Estimated by a model fitted to DFT

| compound | theory | remark | result |
|---|---|---|---|
| Ti-terminated calcium titanate (010) (orthorhombic perovskite type) with a silver(111) overlayer | ML-predicted r²SCAN+rVV10 | this method failed a lab check: a work of adhesion's change between two substrates | interfacial cleavage energy 0.8 J m-2 |
| CsCl-type PrCd(100) covered by tantalum nitride (11-20) [P-62m] | ML-predicted r²SCAN+rVV10 | - | work of separation (WoS) 3 J m-2 |
| cubic rubidium selenide (111) covered by ilmenite-type calcium stannate (0001) | ML-predicted r²SCAN+rVV10 | - | work of separation (WoS) 1 J m-2 |
| P63/mmc AuSn(0001) on Im-3m Mo(110) | ML-predicted r²SCAN+rVV10 | - | work of separation (WoS) 3.2 J m-2 |
| cubic Mg₃NF₃(100) covered by rhombohedral RbSmS₂(0001) | ML-predicted r²SCAN+rVV10 | - | work of separation (WoS) 0.2 J m-2 |
| cubic rubidium bromide (100) covered by orthorhombic barium magnesium fluoride (010) | ML-predicted r²SCAN+rVV10 | - | work of separation (WoS) 0.3 J m-2 |
| cubic aluminum phosphide (100) covered by cubic zinc sulfide (110) | ML-predicted r²SCAN+rVV10 | - | work of separation (WoS) 0.9 J m-2 |
| D022 NbGa₃(001) covered by cubic LaPd₃(100) | ML-predicted r²SCAN+rVV10 | - | work of separation (WoS) 3.5 J m-2 |
| MAX-phase Ti₂AlN(0001) covered by CaCu5-type ThIr₅(0001) | ML-predicted r²SCAN+rVV10 | - | work of separation (WoS) 7 J m-2 |
| CsCl-type HoHg(100) covered by hexagonal titanium(0001) | ML-predicted r²SCAN+rVV10 | - | work of separation (WoS) 3.2 J m-2 |
| rhombohedral KLaTe₂(10-14) covered by cubic zinc selenide (110) | ML-predicted r²SCAN+rVV10 | - | work of separation (WoS) 0.3 J m-2 |
| Pm-3m ScPt(110) on Fm-3m NdSe(100) | ML-predicted r²SCAN+rVV10 | - | work of separation (WoS) 1.4 J m-2 |
| Co(0001) on MoB2(10−14) (rhombohedral MoB2 structure) | ML-predicted r²SCAN+rVV10 | this method has passed no lab check, and failed one on pairs that react | interfacial cleavage energy 4 J m-2 |
| tetragonal tin(110) covered by rock-salt neodymium antimonide (100) | ML-predicted r²SCAN+rVV10 | - | work of separation (WoS) 1 J m-2 |
| monoclinic Ga₄GeO₈(20-1) covered by rhombohedral thallium antimony telluride (0001) | ML-predicted r²SCAN+rVV10 | - | work of separation (WoS) 0.4 J m-2 |
| orthorhombic rhodium(III) sulfide (010) covered by cubic silver phosphate (110) | ML-predicted r²SCAN+rVV10 | - | work of separation (WoS) 1 J m-2 |